| formula | symmetry | system | method | remark | (+1/0) charge transition level above the VBM [eV] |
|---|---|---|---|---|---|
| SbO(AsO4) | No. 19 | Si_{Sb} | ML-HSE06 | further charges may be stable | 1.09 |
| YScO2Se | No. 11 | F_{Se} | ML-HSE06 | further charges may be stable | 2.77 |
| Ba4Hf3O10 | No. 139 | Nb_{Hf} | ML-DD-RSH-CAM | further charges may be stable | 4.53 |
| Li4CrV3O8 | No. 166 | Cr_{Li} | ML-r²SCAN with HSE06 band edges | further charges may be stable | 2.05 |
| La6MgSn2S14 | No. 143 | H_{i} | ML-HSE06 | further charges may be stable | 2.06 |
| monoclinic double perovskite Sr2CaMoO6 | - | P_{O} | ML-r²SCAN with HSE06 band edges | further charges may be stable | 3.02 |
| CsAgIn2Te4 | No. 152 | V_{Cs} | ML-r²SCAN+rVV10 with HSE06 band edges | further charges may be stable | 0.01 |
| MgAs4 | P41212 | O on As's site | ML-r²SCAN with HSE06 band edges | further charges may be stable | 0.30 |
| CrSi3O9 | No. 15 | Bi_{Cr} | ML-HSE06 | further charges may be stable | 1.15 |
| SnO2 | No. 60 | F_{O} | ML-r²SCAN with HSE06 band edges | further charges may be stable | 3.09 |
| InTaO4 | No. 13 | Ca_{In} | ML-HSE06 | further charges may be stable | 0.44 |
| ordered MgSe0.2S0.8 | No. 139 | Sn_{Mg} | ML-HSE06 | further charges may be stable | 1.63 |
| Ba2In2O5 | P21/m | Cl on O's site | ML-r²SCAN with HSE06 band edges | further charges may be stable | 2.54 |
| Hf2RhIrAs2 | No. 6 | Mo_{As} | ML-HSE06 | further charges may be stable | 0.28 |
| CaS | Fm-3m | Cl on S's site | ML-r²SCAN+rVV10 with HSE06 band edges | further charges may be stable | 3.37 |
| CdZn2S3 | No. 43 | S_{Cd} | ML-HSE06 | further charges may be stable | 0.73 |
| ordered Mg0.75Hg0.25O | No. 65 | H_{i} | ML-HSE06 | further charges may be stable | 2.13 |
| YOF | No. 166 | Y_{i} | ML-DD-RSH-CAM | further charges may be stable | 7.02 |
| MgGeSb2 | I-42d | O on Sb's site | ML-HSE06 | further charges may be stable | 0.11 |
| CaS2 | No. 140 | Pr_{Ca} | ML-HSE06 | further charges may be stable; 4f levels left out | 1.83 |
| Cu2CdSiTe2Se2 | No. 42 | Y_{Cd} | ML-r²SCAN+rVV10 with HSE06 band edges | further charges may be stable | 1.15 |
| RhP2 | No. 14 | S_{P} | ML-HSE06 | further charges may be stable | 0.76 |
| Ca3ZrSi2O9 | P21/c | Nb on Zr's site | ML-r²SCAN with HSE06 band edges | further charges may be stable | 3.98 |
| Fr2SnTeS2 | C2/m | S on Sn's site | ML-HSE06 | further charges may be stable | 0.54 |